A fitted model's guesses:

[ML-r2SCAN+rVV10] (O2)BiF6 (P-1): Poisson ratio = 0.29
[ML-r²SCAN] Th5Au2Bi (I4/mcm): plasmonic quality −ε1/ε2 at 633 nm = 0.5
[ML-r²SCAN] Cs2Br3O8(BrO3) (P63): volume = 19 Å³/atom
[ML-r²SCAN] BaAgK2 (Fmm2): density = 2.6 g/cm³
[ML-r2SCAN+rVV10] PaOsCl (P-3m1): volume = 23 Å³/atom
[ML-r2SCAN+U] ScGaHfO5 (Pm): predicted least direct gap = 4.4 eV
[ML-HSE06] Cs3Ac2AuS4 (P2/m): predicted band gap with spin-orbit coupling = 1.6 eV
[ML-DD-r2SCANH with spin-orbit coupling] Al4As3P (I41/a): excess of the least direct gap over the band gap by DD-r2SCANH = 0.03 eV